Q: What does ML-r2SCAN meta-GGA give for NbTaAs (space group Pnma, orthorhombic)?
A: The estimated fundamental gap including spin–orbit effects is 0.00 eV.